A fitted model's guesses (not calculations):

formula  space group  functional  hole effective mass mp* [m_e]
Cs6PoTeF2  Pm-3m  ML-r2SCAN+rVV10  1.15
RbNiF4  Pnma  ML-DFT-r2SCAN  2.96
CaNi3O6  P63/m  ML-DFT-HSE06  2.71
RaZrWO6  P-31c  ML-DFT-r2SCAN  1.66
CrRuF6  R-3  ML-DFT-r2SCAN  9.1
NASICON-type AgSn2(PO4)3  -  ML-DFT-r2SCAN  7.2
MgIn2O4  I-4  ML-r2SCAN+rVV10  4.1
C16H16N2O2Te2  C2/c  ML-r2SCAN+rVV10  3.8
Ti3Ni3Bi4Sb2O18  Pm  ML-r2SCAN+U  3.21
La2CdS4  P-1  ML-DFT-r2SCAN  1.56
Rb2ZnTiS4  Fddd  ML-r2SCAN+rVV10  1.76
Sm2C2O7  P21/c  ML-DFT-r2SCAN  3.4
Mn2InNbO6  R3  ML-r2SCAN+U  5.0
ZnNaSnCl5  C2/c  ML-r2SCAN+rVV10  1.30
U3Mn4H2S3O23  P2221  ML-r2SCAN+U  13.0
NdAgP4O12  P21/c  ML-DFT-r2SCAN  26.4